Task: estimate the ML-r2SCAN+rVV10 result for C₁₈H₁₃F₂Y₃OSe (P1̄, #2).
Answer: me* 5 m₀

Task: estimate the ML-r2SCAN+rVV10 result for C₂₆H₂₆Br₂O₃S (P1, #1).
Answer: me* 9 m₀

Q: What does ML-r2SCAN+rVV10 give for Sr₂PH (P4/nmm, #129)?
A: The me* is 0.5 m₀.

Q: What does ML-r2SCAN+rVV10 give for AgPrS2 (P21/c)?
A: The me* is 0.5 m₀.

Q: What does ML-r2SCAN+rVV10 give for C₁₀H₈N₂OS₂ (P1̄, #2)?
A: The me* is 5 m₀.

Q: What does ML-r2SCAN+rVV10 give for BaSrCdP2 (Cmc21)?
A: The me* is 0.4 m₀.

Q: What does ML-r2SCAN+U give for NiFeO(BO₃) (Pnma, #62)?
A: The me* is 15 m₀.

Task: estimate the ML-r2SCAN result for potassium strontium niobium oxide (KSr₂Nb₃O₁₀) (P4/mmm, #123).
Answer: me* 0.4 m₀

Task: estimate the ML-r2SCAN+rVV10 result for Sr8As5Br (I-4).
Answer: me* 0.4 m₀

Q: What does ML-r2SCAN+rVV10 give for Cd(SeH)Br (P6₃mc, #186)?
A: The me* is 0.26 m₀.

Task: estimate the ML-r2SCAN result for strontium yttrium fluoride (SrYF₅) (C2/c, #15).
Answer: me* 1.4 m₀

Task: estimate the ML-r2SCAN result for SeS2 (P-1).
Answer: me* 0.9 m₀

Q: What does ML-r2SCAN+rVV10 give for C2H8Ag2ClN5O3S2 (P-1)?
A: The me* is 2.4 m₀.

Task: estimate the ML-r2SCAN+rVV10 result for rubidium plutonium sulfide (Rb₄PuS₄) (C2/m, #12).
Answer: me* 12 m₀

Task: estimate the ML-r2SCAN+rVV10, without spin-orbit coupling, over all directions result for BaMn3CrS6 (Pnma).
Answer: me* 2.7 m₀

Q: What does ML-r2SCAN+rVV10 give for strontium sodium bismuth telluride (SrNaBiTe₃) (P2₁/m, #11)?
A: The me* is 0.3 m₀.

Task: estimate the ML-r2SCAN result for Y₅NbIn₆Ga₃O₂₃ (I4̄, #82).
Answer: me* 0.4 m₀

Task: estimate the ML-r2SCAN+rVV10 result for Mg(HSO₄)₂·H₂O (P2₁/c, #14).
Answer: me* 0.5 m₀

Q: What does ML-r2SCAN+U give for Ba2GdPuO6 (Fm-3m)?
A: The me* is 17 m₀.

Task: estimate the ML-r2SCAN result for rubidium sodium cobalt hydride (RbNa₁₁Co₄H₂₄) (P3m1, #156).
Answer: me* 1.1 m₀

Task: estimate the ML-HSE06 with spin-orbit coupling where it matters, over all directions result for HgGa₂Ge₂As₄Se₂ (P3̄m1, #164).
Answer: me* 0.10 m₀

Task: estimate the ML-r2SCAN+rVV10 result for Cs4RhAgP2 (C2/m).
Answer: me* 0.6 m₀

Q: What does ML-r2SCAN give for potassium scandium fluoride (KSc₂F₇) (R3̄m, #166)?
A: The me* is 6 m₀.

Task: estimate the ML-r2SCAN+rVV10 result for sodium indium yttrium selenide (Na₃In₂YSe₆) (C2/m, #12).
Answer: me* 0.4 m₀